Machine-learning estimates, not calculations

bixbyite In2O3 (Ia-3), Cu substituting for In directly beside the Al_In substitutional defect; ML-estimated HSE06 (remark: shallow levels aren't counted); ε(-1/-2) − E_V 1.93 eV
bulk 2H-WSe2, nearest-neighbour configuration of Ti at a site normally held by W and Mg occupying one W site; estimated HSE06 (remark: shallow levels aren't counted); energy of the -2/-3 transition above the valence band top 1.36 eV
wurtzite BeO, complex of a lanthanum atom occupying a beryllium site and a Li_Be substitution; ML-HSE06 (remark: shallow levels aren't counted); transition level above valence band (+2/+1) 0.04 eV
α-Al2O3, Ni_i defect immediately neighbouring Li on the Al sublattice; ML-predicted HSE06 (remark: shallow levels aren't counted); location of ε(+2/+1) above the valence band edge 0.86 eV